Machine-learning estimates, not calculations

{"compound": "baddeleyite (ZrO2)", "system": "pair made of indium at the zirconium position and potassium at the zirconium position (InZr–KZr)", "method": "surrogate HSE", "binding energy E_b (energy released on pairing) for Fermi level at the host's own trapped hole's level [eV]": 0.5}
{"compound": "sinoite (Si2N2O)", "system": "pair made of iron at the silicon position and tin at the silicon position (FeSi–SnSi)", "method": "ML-predicted HSE", "binding energy E_b (energy released on pairing) for Fe_{Si} (q = -2) + Sn_{Si} (q = 0) ⇌ (Fe_{Si}-Sn_{Si}) (q = -2) [eV]": 0.21}
{"compound": "o-HfO2", "space_group": "Pca21", "system": "pair made of copper at the hafnium position and yttrium at the hafnium position (CuHf–YHf)", "method": "surrogate HSE", "remark": "shallow levels aren't counted", "(1−/0) acceptor level above the valence band [eV]": 0.97}
{"compound": "β-Ga2O3", "space_group": "C2/m", "system": "pair made of magnesium at the gallium position and rhenium at the gallium position (MgGa–ReGa)", "method": "ML-HSE", "binding energy E_b (energy released on pairing) for Mg_{Ga} (q = -1) + Re_{Ga} (q = +3) ⇌ (Mg_{Ga}-Re_{Ga}) (q = +2) [eV]": 1.19}
{"compound": "4H-SiC", "system": "pair made of chlorine at the carbon position and nitrogen at the carbon position (ClC–NC)", "method": "ML-estimated HSE", "remark": "shallow levels aren't counted", "(2+/3+) triple donor level above the valence band [eV]": 1.57}
{"compound": "wurtzite ZnO", "space_group": "P63mc", "system": "pair made of silver at the zinc position and titanium at the zinc position (AgZn–TiZn)", "method": "ML-estimated HSE", "binding energy E_b (energy released on pairing) for Ag_{Zn} (q = -1) + Ti_{Zn} (q = +2) ⇌ (Ag_{Zn}-Ti_{Zn}) (q = +1) [eV]": 1.11}
{"compound": "rhombohedral LaAlO3", "space_group": "R-3c", "system": "La on O's site next to Mo on La's site", "method": "surrogate HSE", "binding energy E_b (energy released on pairing) for La_{O} (q = +3) + Mo_{La} (q = +1) ⇌ (La_{O}-Mo_{La}) (q = +4) [eV]": 1.12}
{"compound": "tetragonal SrTiO3", "space_group": "I4/mcm", "system": "pair made of lanthanum at the strontium position and zinc at the strontium position (LaSr–ZnSr)", "method": "estimated HSE", "binding energy E_b (energy released on pairing) for La_{Sr} (q = +1) + Zn_{Sr} (q = -2) ⇌ (La_{Sr}-Zn_{Sr}) (q = -1) [eV]": -0.01}
{"compound": "wurtzite AlN", "system": "pair made of a missing aluminum atom and an interstitial sodium atom (V_{Al}–Na_{i})", "method": "surrogate HSE", "remark": "shallow levels aren't counted", "(2−/1−) double acceptor level above the valence band [eV]": 2.19}
{"compound": "α-Al2O3", "space_group": "R-3c", "system": "Be on Al's site next to Li on Al's site", "method": "ML-predicted HSE", "remark": "shallow levels aren't counted", "(2−/1−) double acceptor level above the valence band [eV]": 1.83}
{"compound": "2H-MoS2", "space_group": "P63/mmc", "system": "As on Mo's site next to interstitial Be", "method": "surrogate HSE", "binding energy E_b (energy released on pairing) for As_{Mo} (q = -1) + Be_{i} (q = +2) ⇌ (As_{Mo}-Be_{i}) (q = +1) [eV]": 1.48}
{"compound": "zincblende InP", "system": "pair made of titanium at the indium position and a missing phosphorus atom (TiIn–VP)", "method": "ML-predicted HSE", "remark": "shallow levels aren't counted", "(0/1+) donor level above the valence band [eV]": 0.93}